Estimated by a model fitted to DFT

ML-predicted HSE06 gives a complex of a hafnium atom occupying a silicon site and sulfur replacing a nitrogen atom in β-Si3N4 a binding energy of the complex formed via Hf_Si(0) + S_N(+1) → Hf_Si–S_N(+1) of 0.1 eV.
ML-predicted HSE06 gives one W atom in place of a host Hf atom immediately neighbouring Fe on the Hf sublattice in baddeleyite-type HfO2 a pair binding energy (Fe_Hf(-1) + W_Hf(+1) → Fe_Hf–W_Hf(0)) of 0.54 eV.
ML-HSE06 gives Ba on Ga's site next to interstitial Na in α-GaN a binding energy (positive if they attract) (Ba_Ga(0) + Na_i(+1) → Ba_Ga–Na_i(+1)) of 0.4 eV.
estimated HSE06 predicts that a single F atom replacing O as a nearest neighbour of Ga substituting for Si in zircon, ZrSiO4 has a binding energy (positive if they attract) (between neutral defects) of 6.03 eV.
ML-predicted HSE06 predicts that a complex of a Cd_In substitution and Ga on the P site in zinc-blende InP (F-43m) has a defect-pair binding energy for Cd_In(-1) + Ga_P(+2) → Cd_In–Ga_P(+1) of 1.16 eV.
ML-estimated HSE06 gives an arsenic atom occupying a nitrogen site next to an arsenic atom occupying a nitrogen site in wurtzite AlN a fixed-charge binding energy (q = 0) of 0.03 eV.
surrogate HSE06 gives an extra, interstitial O atom beside Y in place of one Ga atom in monoclinic Ga2O3 an equilibrium binding energy at the host's own trapped hole's level of 0.74 eV.
surrogate HSE06 gives the Hf_Zn-Si_Te complex in ZnTe (F-43m) a neutral complex dissociation energy of 3.33 eV.